Machine-learning estimates, not calculations

At the ML-HSE06 level, In on C's site next to S on C's site in 4H-SiC (space group P63mc) shows a binding energy (positive means attraction) for (In_C-S_C)⁺³ from In_C⁺¹ + S_C⁺² of -0.43 eV.
At the ML-predicted HSE06 level, the calcium–nickel complex (Ca_Hf–Ni_Hf) in monoclinic hafnium(IV) oxide (space group No. 14) shows a binding energy (positive means attraction) for (Ca_Hf-Ni_Hf)⁻⁵ from Ca_Hf⁻² + Ni_Hf⁻³ of -0.96 eV.